Machine-learning estimates, not calculations

m-ZrO2, antimony-yttrium pair (Sb_{Zr}–Y_{Zr}) / surrogate HSE06 / association energy for (Sb_{Zr}–Y_{Zr}) (q = +1) formed from Sb_{Zr} (q = +1) + Y_{Zr} (q = 0) (energy cost of separating the pair): 0.25 eV
wurtzite GaN [P63mc, hexagonal], phosphorus diffusing interstitially, +1 charge state / ML-estimated r²SCAN / migration barrier: 1.2 eV
C [Fd-3m], As on C's site next to interstitial K / ML-estimated HSE06 (remark: shallow levels aren't counted) / trap level Et − Ev (0/−): 5.08 eV
Si2N2O [Cmc21, orthorhombic], pair made of iodine incorporated on the nitrogen sublattice and interstitial vanadium / surrogate HSE06 (remark: shallow levels aren't counted) / trap depth Ec − Et (+/0): 2.18 eV